Estimates, from a fitted model

For each compound: ML-estimated energy gap [eV]; ML-estimated volume modulus [gigapascals]; ML-estimated formation enthalpy [eV/atom]
BiOCl0.8I0.2: 2.4, 48.8, -1.27
Ba3B1.92Sb0.08S6: 3.0, 34.5, -1.63
YMn0.95Ga0.05O3: 1.4, 170, -3.02
Pd2Te3O8: 2.1, 32.7, -1.01
CsHgFeSe3: 1.2, 20.4, -0.69
Li0.11Ni0.89O [Fm-3m, no. 225]: 3.8, 177, -1.34
P0.8O0.2S3: 2.6, 10.8, -0.25
Tl2CdGeS4: 2.3, 27.7, -0.52
KLi2TeS6: 2.1, 22.6, -0.72
MoSe1.73Te0.27: 1.4, 48.3, -0.70
Cu2MnO2: 2.1, 101, -1.15
Bi1.94Ho0.06O3: 3.0, 61, -1.30
K2Mg2P3NO9: 6.5, 61, -2.60
CeNb2AsO8: 2.5, 112, -2.82
SrMgSn0.96Ba0.04Se4 [Fdd2, no. 43]: 2.0, 33.1, -1.27
Mn0.092Mg0.828Ga2O4: 4.3, 190, -2.49
La2Mn0.97Ge0.03NiO6: 1.4, 159, -2.83
NaGdSO: 4.3, 65, -2.62
Zn0.36Cd0.64Se: 2.0, 57, -0.77
PrAgP2S6: 2.5, 38.7, -0.89
MnCu2AsH7S9: 1.6, 29.1, -0.32
Al0.99Ga0.01N: 6.1, 211, -1.63
CuBi2O6: 1.1, 117, -0.83
FeI3: 2.6, 12.8, -0.30
Se0.06P0.94: 1.3, 21.0, -0.05
Co0.2La2Ni0.8O6Ti: 2.0, 162, -3.21
Cs2FeP2Te6 [P21/c, no. 14]: 1.1, 15.0, -0.49
Al2Na2Bi2Se3Cl8: 2.2, 22.3, -1.35
RbMnC3S3N3: 3.9, 15.5, -0.21
Cd2TaP3: 1.3, 62, -0.34
SmTl2P2S7: 2.5, 27.3, -0.86
NaInI3.84Cl0.16O12: 4.3, 29.4, -0.68